Surrogate-model predictions

## α-Mg₃Sb₂(0001)/rhombohedral Sr₂NBr(0001)
ML-estimated r2SCAN+rVV10 results
work of separation (WoS): 0.33 J/m^2

## P42/mnm MgH2(110) on R-3m NaInSe2(01-12)
ML-estimated r2SCAN+rVV10 results
work of separation (WoS): 0.38 J/m^2

## Al(111) on a MgF₂(100) substrate
ML-estimated r2SCAN+rVV10 results
remark: this method failed a lab check: a work of adhesion's change between two substrates
interfacial cleavage energy: 0.25 J/m^2

## Cr(110) on a HfSi(111) substrate
ML-estimated r2SCAN+rVV10 results
remark: this method has passed no lab check, and failed one on pairs that react
interfacial cleavage energy: 3.6 J/m^2